Estimated by a model fitted to DFT

Y2O3 (Ia-3), vanadium migration by the interstitial mechanism, bixbyite, charge +1 by ML-estimated HSE => migration barrier 1.62 eV
tetragonal STO, Al hopping between interstitial positions, +1 charge state by ML-estimated r²SCAN => migration barrier 1.24 eV
Al2O3 (C2/m), Mn migration by the interstitial mechanism, θ-phase, charge +4 by ML-estimated HSE => migration barrier 1.67 eV
zinc-blende gallium phosphide, Pd hopping between interstitial positions, neutral by estimated r²SCAN => migration barrier 0.44 eV
InGaAs2 (P-4m2), Nb migration by the interstitial mechanism, ordered zinc-blende, charge 0 by ML-r²SCAN => migration barrier 0.92 eV
ZnSe (F-43m), P migration by the interstitial mechanism, zinc-blende, charge +1 by ML-r²SCAN => migration barrier 0.79 eV
zinc-blende gallium arsenide, vacancy-mediated Lu diffusion on the Ga sublattice, -3 charge state by ML-r²SCAN => migration barrier 2.21 eV
bulk 2H-tungsten disulfide, Cl hopping between interstitial positions, -1 charge state by surrogate HSE => migration barrier 0.99 eV